Machine-learning estimates for real and hypothetical materials:

ML-DFT (r2SCAN) run on PdAg₂ [P3̄m1, no. 164] finished: heat of formation with spin-orbit effects included = -0.06 eV/atom
ML-r2SCAN+rVV10 shifted to the HSE06 gap run on NaBaSbSe3 [P21/c] finished: refractive index n (λ → ∞) = 2.55
ML-DFT (r2SCAN) run on ErIrZn3 [Pm-3m] finished: mass density = 11.0 g/cm³
ML-DFT (r2SCAN) run on Cr12In6Ga2C7 [P-6m2] finished: MFA critical temperature Tc = 1229 K
ML-r2SCAN+rVV10 run on TaNi₃(010)/Y₂SiO₅(101̄) finished: interface dipole Δ = 0.95 eV
ML-DFT (r2SCAN) run on KSb(PO₄)₂ [P1̄, no. 2] finished: vibrational free energy at 50 K = 89.5 meV/atom
ML-r2SCAN+rVV10 run on SrIrSb [P6̄m2, no. 187] finished: DOS(EF) = 0.577 per eV per atom
ML-DFT (r2SCAN) run on ScZr₂Ti [P2₁, no. 4] finished: imaginary part of the interband dielectric function at 1.5 eV = 31.8